{"formula": "Ga2Mg3As2Se2S", "sg": "Cm, #8", "xc": "ML-r²SCAN", "shear modulus [GPa]": 26}